ML estimates for possibly hypothetical materials (not calculations).

crystal & symmetry & case & functional & remark & result \\
\hline
Co3Pt & Fm-3m & - & ML-r²SCAN & - & shear modulus 92 GPa \\
TaZrN$_{3}$ & Pnma & (100) surface plane & ML-r²SCAN & - & ionization potential 5.8 eV \\
NaGe2Br5 & C2 & (11-2) surface & ML-r2SCAN+rVV10 & - & surface energy 0.2 J/m² \\
a-Sm$_{2}$Ca$_{2}$O$_{5}$ in contact with 4H-SiC & - & - & ML-r2SCAN with hybrid band edges & a learned potential made the glass; this method failed a lab check; 4f levels left out & electron barrier -0.5 eV \\
K$_{2}$TeCl$_{6}$ & P2$_{1}$/c & - & ML-r2SCAN+rVV10 & - & hole mass 2.8 m_e \\
Te$_{2}$Se & P6$_{3}$/mmc & selenium vacancy hopping, path: the easiest & ML-r2SCAN on a learned potential's paths & - & migration barrier 0.9 eV \\
Os$_{3}$As$_{2}$S$_{4}$ & P2$_{1}$ & - & ML-HSE06+D3 & - & estimated band gap 1.3 eV \\
Ti$_{3}$HfN$_{2}$ & Amm2 & - & ML-HSE06 & - & estimated band gap 0.0 eV \\
Fe$_{3}$CrSc$_{2}$ & P6$_{3}$/mmc & - & ML-r²SCAN & - & resistivity at 300 K 48 μΩ cm \\
amorphous Sb21Ge18P29Te32 & - & - & ML-r2SCAN+rVV10 & a learned potential made the glass & density 5.2 g/cm³ \\
SnKAs & P6$_{3}$mc & - & ML-r2SCAN+rVV10 & without LO-TO splitting & highest zone-center phonon frequency 216 cm⁻¹ \\
amorphous LaZrTeO$_{x}$ (La:Zr:Te = 50:36:14) & - & - & ML-r2SCAN+rVV10 & a learned potential made the glass & density 5.8 g/cm³ \\
La8Co3Ir3RuRh & Cm & - & ML-r²SCAN & - & plasma frequency 2.0 eV \\
amorphous Ga–Si–Sb–S (6 at.% Ga, 7 at.% Si, 42 at.% Sb and 45 at.% S) & - & - & ML-r2SCAN+rVV10 & a learned potential made the glass & formation energy -0.3 eV/atom \\
hexagonal WSe$_{2}$ (0001)/orthorhombic Ca$_{3}$GeO (011) heterojunction & - & - & ML-r2SCAN+rVV10 with HSE06 band edges & - & valence offset (film less substrate) -1.1 eV \\
Pm-3m Pd3Sn(111) on Pnnm In4Se3(010) & - & - & ML-r2SCAN+rVV10 with HSE06 band edges & this method failed a lab check & electron barrier 0.2 eV \\
largely disordered Zn$_{3}$Ca on a-HfO$_{2}$ & - & - & ML-r²SCAN & a learned potential made the glass & unrelaxed work of separation 2.5 J/m² \\
Ru$_{3}$CsO$_{6}$ & P2$_{1}$/m & neutral point defect V$_{O}$, O-rich & ML-r²SCAN & - & formation energy 3.2 eV \\
OCrTc2 & Fm-3m & - & ML-GGA-PBEsol & - & bulk modulus 296 GPa \\
NaTaO$_{3}$/LaGa$_{0.5}$In$_{0.5}$O$_{3}$ heterostructure on KTaO$_{3}$(001) & - & - & an ML model of a dielectric-dependent hybrid+SOC & this method failed a lab check & electron barrier from the first layer into the second 1.4 eV \\
PtDySi & Pnma & - & ML-r²SCAN & - & mean linear thermal expansion at 300 K 10 ppm/K \\
Ca2MgCd3Si6N12 & P-1 & - & ML-r2SCANh & - & estimated band gap 3.4 eV \\
Ca-terminated CaSnO$_{3}$ (010) covered by Au (111) & - & - & ML-r2SCAN+rVV10 with HSE06 band edges & - & electron barrier 1.6 eV \\
PtCoMnGe & F-43m & - & ML-r²SCAN & - & plasma frequency 5.5 eV \\
Os & Pm-3n & dilute Cu impurity & ML-r²SCAN & - & heat of solution from its element 1.2 eV \\
a-SiO$_{2}$/(Lu,La)O$_{x}$/a-HfO$_{2}$ (interlayer with Lu:La = 50:50 and 3.6×10¹⁴ cations cm⁻²) & - & - & ML-r²SCAN & a learned potential made the glass; this method failed a lab check; the HfO2 is largely crystalline & threshold shift -0.45 V \\
AlBeCuO$_{3}$ & R3m & (11-20) surface plane & ML-r²SCAN & - & surface energy 1.5 J/m² \\
CdSe & F-43m & - & ML-r²SCAN & - & shear modulus 15 GPa \\
K3NaF4 & Cmmm & - & ML-r2SCAN+rVV10 & - & hole mass 6 m_e \\
film of tetragonal Mn$_{3}$Ga (001) on cubic HoN (100) & - & - & ML-r2SCAN+rVV10 with HSE06 band edges & this method failed a lab check; 4f levels left out & electron barrier -0.2 eV \\
NiZnCa$_{3}$O$_{6}$ & I-4 & - & ML-r2SCAN+U & without LO-TO splitting & highest zone-center phonon frequency 631 cm⁻¹ \\
Ir$_{3}$Fe$_{3}$Al$_{4}$Th$_{2}$ & C2/c & - & ML-r²SCAN & - & plasma frequency 2.2 eV \\